{"formula": "C2H3SrN3O4Pt", "sg": "P-1, no. 2", "xc": "ML-r2SCAN + spin-orbit coupling", "spin-splitting parameter α of the conduction band [eV Å]": 0.0000}
{"formula": "CaMg8Cd3S12", "sg": "P1", "xc": "ML-r2SCAN shifted to the HSE06 gap", "predicted excess of the optical onset over the energy gap [eV]": 0.053}
{"formula": "RbKS", "sg": "P4/nmm, no. 129", "xc": "ML-r2SCAN+rVV10", "elastic modulus (E) [GPa]": 23.6}
{"formula": "LiSbF6", "sg": "R-3", "case": "at 300 K", "xc": "ML-r2SCAN meta-GGA", "median phonon lifetime (heat-carrying modes) [ps]": 4.3}
{"formula": "CsBaB3Br8F4", "sg": "P-1, no. 2", "xc": "ML-r2SCAN meta-GGA", "bulk modulus under hydrostatic loading [GPa]": 10}
{"formula": "GdNi2Ga", "sg": "Pmma", "xc": "ML-r2SCAN meta-GGA", "reflectance at a wavelength of 650 nm [%]": 59.4}
{"formula": "ScCo4Sb2", "sg": "Amm2, no. 38", "xc": "ML-r2SCAN meta-GGA", "crystal binding energy relative to isolated atoms [eV atom⁻¹]": 4.14}
{"formula": "MgMn2Ge2Pt2O12", "sg": "R3, no. 146", "xc": "ML-r2SCAN+U shifted to the HSE06 gap", "RI at 589 nm": 2.89}